formula  space group  functional  remark  result
monoclinic Cd3NiO4  Cm, monoclinic  ML-r²SCAN+U  -  min(E_non-FM) − E_FM -9 meV per magnetic atom
Pd(100) [Fm-3m] on top of BiScO3(010) [Cc]  -  ML-r²SCAN+rVV10 with HSE06 band edges  this method failed a lab check  E_F − E_v at the interface 2.15 eV